Estimated by a model fitted to DFT

Task: estimate the ML-predicted HSE06 result for substitutional sodium on the silicon sublattice next to substitutional silicon on the nitrogen sublattice in beta-Si3N4 [P63/m].
Answer: stabilization energy of the pair in Na_Si(+1) + Si_N(+1) → Na_Si–Si_N(+2) 6.83 eV

Task: estimate the surrogate r2SCAN result for interstitial Sn diffusion in Si2N2O [Cmc21] (orthorhombic, charge +2).
Answer: hopping barrier for long-range diffusion 0.91 eV

Q: What does estimated HSE06 give for the +4 state of the Hf interstitial in ZnS [F-43m] (zinc-blende)?
A: The kinetic barrier to long-range diffusion is 1.89 eV.

Q: What does estimated HSE06 give for an extra Ni atom between lattice sites paired with Zn at a site normally held by W at nearest-neighbour distance in 2H-WSe2 [P63/mmc] (remark: shallow levels aren't counted)?
A: The location of ε(-2/-3) above the valence band edge is 1.16 eV.

Task: estimate the ML-estimated HSE06 result for a complex of Hf at a Ga site and a Zr atom occupying a Ga site in wurtzite GaN.
Answer: binding energy (positive if they attract) (Hf_Ga(+1) + Zr_Ga(+1) → Hf_Ga–Zr_Ga(+2)) -0.38 eV

Task: estimate the ML-estimated HSE06 result for the Cu_i-Li_i complex in monoclinic HfO2 [P21/c].
Answer: stabilization energy of the pair in Cu_i(-1) + Li_i(-1) → Cu_i–Li_i(-2) 0.32 eV

Task: estimate the surrogate HSE06 result for the F_O substitutional defect next to an extra Cu atom between lattice sites in anatase TiO2 [I41/amd] (remark: shallow levels aren't counted).
Answer: +3/+2 level relative to the VBM 1.9 eV

Task: estimate the ML-predicted HSE06 result for a nearest-neighbor pair of a sodium interstitial and aluminum replacing a molybdenum atom in 2H-MoS2.
Answer: binding energy (Fermi level at the conduction band's bottom) 1.34 eV

Task: estimate the surrogate HSE06 result for the Sn_B-Fe_i pair in cubic BN.
Answer: pair binding energy at total charge +3 -1.45 eV

Task: estimate the surrogate HSE06 hybrid DFT result for a substitutional Pd impurity neighboring a substitutional vanadium impurity in carbon [No. 227].
Answer: binding energy E_b for Pd_C⁺¹ + vanadium_C⁺¹ → (Pd_C–vanadium_C)⁺² (positive means attraction) 1.06 eV

Task: estimate the ML-predicted HSE06 result for Y on Zn's site next to a vacancy of Zn in wurtzite ZnO (remark: shallow levels aren't counted).
Answer: thermodynamic +1/0 level above the valence band 0.33 eV

Task: estimate the ML-predicted HSE06 result for the C_In-Hf_In complex in bixbyite In2O3 [Ia-3].
Answer: energy released by the reaction C_In(+1) + Hf_In(+1) → C_In–Hf_In(+2) 0.16 eV

Q: What does estimated HSE06 give for a single Ag atom replacing Si paired with the La_Hf substitutional defect at nearest-neighbour distance in hafnon, HfSiO4 (remark: shallow levels aren't counted)?
A: The 0/-1 level below the conduction band minimum is 6.26 eV.

Q: What does surrogate HSE06 give for a nearest-neighbor pair of substitutional S on the O sublattice and a P_O substitution in alpha-quartz SiO2 [P3221]?
A: The fixed-charge binding energy (q = +3) is 1.32 eV.

Task: estimate the surrogate HSE06 result for a Mn_i interstitial beside an Al_Si substitution in zircon (ZrSiO4).
Answer: charge-neutral pair binding energy 4.49 eV

Task: estimate the ML-predicted HSE06 result for the nearest-neighbour configuration of Zn substituting for Ga and the Ge-on-Ga substitution in beta-Ga2O3 [C2/m].
Answer: binding energy (attraction positive) for Ge_Ga(+1) + Zn_Ga(-1) → Ge_Ga–Zn_Ga(0) 0.52 eV

Task: estimate the ML-estimated r2SCAN result for the -2 state of interstitially diffusing Si in θ-Al2O3.
Answer: energy barrier for diffusion (excluding formation) 0.95 eV

Q: What does surrogate HSE06 give for Mo on the Sn sublattice in the first coordination shell of the C_i defect in litharge-type SnO?
A: The defect-pair binding energy for Mo_Sn(0) + C_i(0) → Mo_Sn–C_i(0) is 0.78 eV.

Task: estimate the surrogate HSE06 result for the As_C-Co_C pair in 4H-SiC [P63mc].
Answer: binding energy (positive if they attract) (As_C(+1) + Co_C(+2) → As_C–Co_C(+3)) -0.55 eV

Q: What does ML-HSE06 give for a V_Zr vacancy beside a Sb_Zr substitution in monoclinic ZrO2?
A: The pair binding energy at total charge +1 is 0.23 eV.

Q: What does ML-predicted HSE06 give for the nearest-neighbour configuration of the P_Ge substitutional defect and one Pd atom in place of a host Ge atom in SiGe, ordered as zinc blende (the real alloy is random)?
A: The binding energy (positive if they attract) (between neutral defects) is 0.93 eV.

Q: What does surrogate HSE06 give for Li at an interstitial site adjacent to Br substituting for As in zinc-blende GaAs [F-43m] (remark: shallow levels aren't counted)?
A: The +1/-1 ionization level above the VBM is 1.34 eV.

Q: What does surrogate HSE06 give for the Re_Al-V_Al complex in wurtzite AlN [P63mc] (remark: shallow levels aren't counted)?
A: The transition level below conduction band (+2/+1) is 4.56 eV.

Task: estimate the ML-predicted HSE06 result for the Se_Si-Co_i complex in diamond cubic Si [Fd-3m].
Answer: binding energy with the Fermi level at the conduction band's bottom 0.63 eV